Cu (111)/cubic perovskite-type KTaO3 (110) interface by ML-r²SCAN+rVV10 (remark: this method failed a lab check) -> work of separation 0.80 J/m²
Cu(111) on Pt2Si(101) (ThH2 structure) by ML-r²SCAN+rVV10 (remark: this method failed a lab check) -> work of separation 2.87 J/m²
Pb (001)/rock salt-type KBr (001) interface by ML-r²SCAN+rVV10 (remark: this method failed a lab check) -> work of separation 0.22 J/m²
CoAl (110)/ZrO2 (001) (tetragonal zirconia type) interface by ML-r²SCAN+rVV10 (remark: this method failed a lab check) -> work of separation 1.43 J/m²
Na(110) on Ti-ended Ti3SiC2(0001) (312 MAX structure) by ML-r²SCAN+rVV10 (remark: this method failed a lab check) -> work of separation 1.41 J/m²
Co (0001)/rock salt-type KBr (001) interface by ML-r²SCAN+rVV10 (remark: this method failed a lab check) -> work of separation 0.45 J/m²
Tl (0001)/wolframite-type InTaO4 (010) interface by ML-r²SCAN+rVV10 (remark: this method failed a lab check) -> work of separation 0.74 J/m²
Au (111)/Ti-terminated orthorhombic perovskite-type CaTiO3 (010) interface by ML-r²SCAN+rVV10 (remark: this method failed a lab check) -> work of separation 0.81 J/m²
Al (001)/ζ-Fe2N-type W2C (101) interface by ML-r²SCAN+rVV10 (remark: this method failed a lab check) -> work of separation 3.48 J/m²
Ir (001)/scheelite-type PbWO4 (101) interface by ML-r²SCAN+rVV10 (remark: this method failed a lab check) -> work of separation 0.94 J/m²
Sn(100) on LaGaO3(010) (orthorhombic perovskite structure) by ML-r²SCAN+rVV10 (remark: this method failed a lab check) -> work of separation 1.43 J/m²
Rh (001)/Nb-terminated 211 MAX-type Nb2AlC (0001) interface by ML-r²SCAN+rVV10 (remark: this method failed a lab check) -> work of separation 6.33 J/m²
Al3Sc (111)/MnP-type NiGe (011) interface by ML-r²SCAN+rVV10 (remark: this method failed a lab check) -> work of separation 2.26 J/m²
K (110)/B-type pentoxide-type Nb2O5 (110) interface by ML-r²SCAN+rVV10 (remark: this method failed a lab check) -> work of separation 1.17 J/m²
La(111) on GeO2(100) (rutile structure) by ML-r²SCAN+rVV10 (remark: this method failed a lab check) -> work of separation 3.41 J/m²
Pb (111)/TaN-terminated ε-Fe2N-type Ta2N (−12−11) interface by ML-r²SCAN+rVV10 (remark: this method failed a lab check) -> work of separation 1.93 J/m²
Sr (111)/Hf-terminated orthorhombic perovskite-type SrHfO3 (010) interface by ML-r²SCAN+rVV10 (remark: this method failed a lab check) -> work of separation 1.41 J/m²
Sn (100)/Si-terminated W5Si3-type W5Si3 (110) interface by ML-r²SCAN+rVV10 (remark: this method failed a lab check) -> work of separation 1.44 J/m²
Ag (001)/sinoite-type Si2N2O (110) interface by ML-r²SCAN+rVV10 (remark: this method failed a lab check) -> work of separation 1.22 J/m²
La (001)/Ti-terminated 211 MAX-type Ti2AlC (0001) interface by ML-r²SCAN+rVV10 (remark: this method failed a lab check) -> work of separation 2.66 J/m²
Ti (0001)/orthorhombic perovskite-type LaGaO3 (120) interface by ML-r²SCAN+rVV10 (remark: this method failed a lab check) -> work of separation 3.34 J/m²
Os (0001)/molybdenum disilicide-type MoSi2 (001) interface by ML-r²SCAN+rVV10 (remark: this method failed a lab check) -> work of separation 4.83 J/m²
Sc(0001) on Mo-ended MoC(0001) (tungsten carbide structure) by ML-r²SCAN+rVV10 (remark: this method failed a lab check) -> work of separation 3.75 J/m²
Al (111)/rock salt-type CaO (001) interface by ML-r²SCAN+rVV10 (remark: this method failed a lab check) -> work of separation 0.83 J/m²
Pb (111)/spinel-type ZnAl2O4 (001) interface by ML-r²SCAN+rVV10 (remark: this method failed a lab check) -> work of separation 0.44 J/m²
TiAl (101)/rock salt-type ZrN (110) interface by ML-r²SCAN+rVV10 (remark: this method failed a lab check) -> work of separation 3.36 J/m²
Sb (0001)/ilmenite-type MgTiO3 (0001) interface by ML-r²SCAN+rVV10 (remark: this method failed a lab check) -> work of separation 0.38 J/m²
Ce (001)/lithium niobate-type LiNbO3 (11−20) interface by ML-r²SCAN+rVV10 (remark: this method failed a lab check) -> work of separation 2.23 J/m²
Os (0001)/fluorite-type CeO2 (111) interface by ML-r²SCAN+rVV10 (remark: this method failed a lab check) -> work of separation 1.93 J/m²
Ni (111)/Mo-terminated rhombohedral MoB2-type MoB2 (0001) interface by ML-r²SCAN+rVV10 (remark: this method failed a lab check) -> work of separation 5.13 J/m²
Au (111)/Al-terminated 211 MAX-type Ta2AlC (0001) interface by ML-r²SCAN+rVV10 (remark: this method failed a lab check) -> work of separation 3.28 J/m²
Ga(010) on YF3(001) (β-YF3 structure) by ML-r²SCAN+rVV10 (remark: this method failed a lab check) -> work of separation 0.48 J/m²